Neural-network predictions for known or invented materials

When rhombohedral MgCN2 (01-12) covered by tetragonal Mn2Au (110) is calculated with ML-r²SCAN+rVV10 with HSE06 band edges (remark: this method failed a lab check), the n-SBH is 2.3 eV.

We ran ML-r²SCAN+rVV10 with HSE06 band edges on P-6m2 MoP(10-10) on I4/mmm K2HgO2(001) (remark: this method failed a lab check) and found that its n-SBH is 2.7 eV.

We ran ML-r²SCAN+rVV10 with HSE06 band edges on orthorhombic V2MoO8 (010) covered by TaN (11-20) [P-62m] (remark: this method failed a lab check) and found that its n-SBH is -0.1 eV.

We ran ML-r²SCAN+rVV10 with HSE06 band edges on orthorhombic SrV2O6 (100) covered by body-centered cubic Mo (100) (remark: this method failed a lab check) and found that its n-SBH is 0.5 eV.

We ran ML-r²SCAN+rVV10 with HSE06 band edges on anosovite-type Ta3N5 (001) covered by tetragonal TaO2 (110) (remark: this method failed a lab check) and found that its n-SBH is 0.2 eV.

We ran ML-r²SCAN+rVV10 with HSE06 band edges on Pm-3m ScPt3(110) on P63mc CdS(11-20) (remark: this method failed a lab check) and found that its n-SBH is 0.3 eV.

When orthorhombic LaYO3 (100) covered by hexagonal NbSe2 (0001), lattice match 2 is calculated with ML-r²SCAN+rVV10 with HSE06 band edges (remark: this method failed a lab check), the n-SBH is 4.8 eV.

When trigonal PtS2 (0001) covered by orthorhombic RuB2 (100) is calculated with ML-r²SCAN+rVV10 with HSE06 band edges (remark: this method failed a lab check), the n-SBH is 0.5 eV.

We ran ML-r²SCAN+rVV10 with HSE06 band edges on Fdd2 Y3Ge5(001) on F-43m GaN(100), fit 2 (remark: this method failed a lab check) and found that its n-SBH is 1.0 eV.

When cubic RuTe2 (110) covered by hexagonal LaCu2 (0001) is calculated with ML-r²SCAN+rVV10 with HSE06 band edges (remark: this method failed a lab check), the n-SBH is -0.3 eV.

We ran ML-r²SCAN+rVV10 with HSE06 band edges on orthorhombic Si2CN4 (100) covered by hexagonal VB2 (10-12) (remark: this method failed a lab check) and found that its n-SBH is 3.0 eV.

We ran ML-r²SCAN+rVV10 with HSE06 band edges on hexagonal CaAgAs (0001) covered by cubic Ca (100) (remark: this method failed a lab check) and found that its n-SBH is 0.0 eV.

We ran ML-r²SCAN+rVV10 with HSE06 band edges on monoclinic SrSiO3 (11-1) covered by cubic ZrN (100) (remark: this method failed a lab check) and found that its n-SBH is 0.9 eV.

We ran ML-r²SCAN+rVV10 with HSE06 band edges on Fd-3m ZrMo2(110) on F-43m CdTe(110) (remark: this method failed a lab check) and found that its n-SBH is 0.0 eV.

We ran ML-r²SCAN+rVV10 with HSE06 band edges on tetragonal Si3Ge (210) [diamond structure (310)] covered by tetragonal MoO2 (100) (remark: this method failed a lab check) and found that its n-SBH is 0.6 eV.

We ran ML-r²SCAN+rVV10 with HSE06 band edges on Cmcm ZrSi2(010) on Pa-3 MgTe2(100) (remark: this method failed a lab check) and found that its n-SBH is 0.9 eV.

We ran ML-r²SCAN+rVV10 with HSE06 band edges on trigonal CaZn2As2 (10-11) covered by cubic ScAl3 (110) (remark: this method failed a lab check) and found that its n-SBH is 0.7 eV.

When rhombohedral Bi2GeTe4 (0001) covered by α-Ti3SiC2 (0001) is calculated with ML-r²SCAN+rVV10 with HSE06 band edges (remark: this method failed a lab check), the n-SBH is -0.5 eV.

When tetragonal Sr2ZnN2 (001) covered by tetragonal WSi2 (001) is calculated with ML-r²SCAN+rVV10 with HSE06 band edges (remark: this method failed a lab check), the n-SBH is 1.0 eV.

We ran ML-r²SCAN+rVV10 with HSE06 band edges on t-ZrO2 (100) covered by tetragonal NbP (001) (remark: this method failed a lab check) and found that its n-SBH is 1.3 eV.

We ran ML-r²SCAN+rVV10 with HSE06 band edges on Im-3m Ta(100) on F-43m GaAs(110) (remark: this method failed a lab check) and found that its n-SBH is 0.8 eV.

When Fm-3m PaN(110) on Cc Ga2S3(010) is calculated with ML-r²SCAN+rVV10 with HSE06 band edges (remark: this method failed a lab check), the n-SBH is 1.1 eV.

When sulvanite-type Cu3VSe4 (100) covered by cubic Fe (100) is calculated with ML-r²SCAN+rVV10 with HSE06 band edges (remark: this method failed a lab check), the n-SBH is 0.6 eV.

We ran ML-r²SCAN+rVV10 with HSE06 band edges on orthorhombic SnS (100) covered by hexagonal Nb4AlC3 (0001) (remark: this method failed a lab check) and found that its n-SBH is 0.2 eV.